Learned estimates of DFT results for possibly hypothetical materials (not simulated directly)

With ML-PBE0, we obtain for trigonal SrZnO2 (strontium zinc oxide) (P3_121) a high-frequency dielectric constant of 3.33. With ML-DFT (r2SCAN), we obtain for tetragonal Ga3Ti2NaO9 (P4_2) an optical dielectric constant calculated with r2SCAN of 4.03.